Estimates for ideal, clean interfaces

Q: What does estimated r²SCAN+rVV10 give for Pm-3n V3Ge(110) on I4/mmm In(001)?
A: The work of separation is 3.07 J/m^2.

Q: What does estimated r²SCAN+rVV10 give for a hexagonal LiPd(0001)/tetragonal Ta2B(001) stack?
A: The work of separation is 4.26 J/m^2.

Q: What does estimated r²SCAN+rVV10 give for an orthorhombic Cu3Ge(001)/hexagonal Tb(0001) stack?
A: The work of separation is 2.93 J/m^2.

Q: What does estimated r²SCAN+rVV10 give for Fm-3m ErAs(100) on C2/m Al2O3(100) (remark: this method failed a lab check: work of separation)?
A: The work of separation is 0.6 J/m^2.

Task: estimate the estimated r²SCAN+rVV10 result for a tetragonal MoO2(101)/CsCl-type HoRh(110) stack.
Answer: work of separation 2.94 J/m^2

Q: What does estimated r²SCAN+rVV10 give for Im-3m Li(110) on F-43m ZnS(110) (remark: this method failed a lab check: work of separation)?
A: The work of separation is 1.18 J/m^2.

Q: What does estimated r²SCAN+rVV10 give for Ni(001) on N-ended Ti3AlN(111) (antiperovskite structure) (remark: this method has passed no lab check, and failed one on pairs that react)?
A: The work of separation is 4.06 J/m^2.

Task: estimate the estimated r²SCAN+rVV10 result for a cubic YPt3(110)/trigonal SnSe2(0001) stack (remark: this method failed a lab check: work of separation).
Answer: work of separation 1.88 J/m^2

Task: estimate the estimated r²SCAN+rVV10 result for a face-centered cubic Au(111)/A15 Nb3Au(111) stack.
Answer: work of separation 3.58 J/m^2

Task: estimate the estimated r²SCAN+rVV10 result for a rock-salt NiO(100)/tetragonal Ca4Sb2O(001) stack.
Answer: work of separation 0.83 J/m^2

Task: estimate the estimated r²SCAN+rVV10 result for an orthorhombic CoB(110)/rhombohedral PdCoO2(01-15) stack.
Answer: work of separation 3.3 J/m^2

Task: estimate the estimated r²SCAN+rVV10 result for Pm-3m Ba3SnO(100) on P63/mmc SrAgP(10-10) (remark: this method failed a lab check: work of separation).
Answer: work of separation 0.95 J/m^2

Task: estimate the estimated r²SCAN+rVV10 result for F-43m InAs(100) on P63/mmc MoTe2(0001).
Answer: work of separation 0.34 J/m^2

Task: estimate the estimated r²SCAN+rVV10 result for a rhombohedral RbHoSe2(0001)/rhombohedral UO2F2(0001) stack.
Answer: work of separation 0.4 J/m^2

Task: estimate the estimated r²SCAN+rVV10 result for a monoclinic Li3TaO4(001)/tetragonal K2HgO2(001) stack.
Answer: work of separation 0.41 J/m^2

Task: estimate the estimated r²SCAN+rVV10 result for a hexagonal WN(0001)/rhombohedral RbLaS2(10-14) stack (remark: this method failed a lab check: work of separation).
Answer: work of separation 1.56 J/m^2

Q: What does estimated r²SCAN+rVV10 give for R-3m Bi(0001) on P63/m Si3N4(10-10) (remark: this method failed a lab check: work of separation)?
A: The work of separation is 0.93 J/m^2.

Q: What does estimated r²SCAN+rVV10 give for a cubic LaRu2(100)/tetragonal MoO2(100) stack?
A: The work of separation is 2.27 J/m^2.

Task: estimate the estimated r²SCAN+rVV10 result for a cubic HfB12(100)/t-HfO2(001) stack (remark: this method failed a lab check: work of separation).
Answer: work of separation 2.36 J/m^2

Q: What does estimated r²SCAN+rVV10 give for a trigonal Ti2O(10-10)/monoclinic Ti8Se3(001) stack?
A: The work of separation is 3.53 J/m^2.

Q: What does estimated r²SCAN+rVV10 give for a monoclinic ScTaO4(010)/rhombohedral InBO3(10-14) stack?
A: The work of separation is 1.02 J/m^2.

Task: estimate the estimated r²SCAN+rVV10 result for a trigonal Ni2In3(0001)/orthorhombic ZrSi(001) stack.
Answer: work of separation 1.99 J/m^2

Q: What does estimated r²SCAN+rVV10 give for a monoclinic Hf2Te(001)/rhombohedral LiPb(10-11) stack?
A: The work of separation is 1 J/m^2.

Task: estimate the estimated r²SCAN+rVV10 result for a tetragonal AgYTe2(001)/cubic BeS(110) stack.
Answer: work of separation 0.28 J/m^2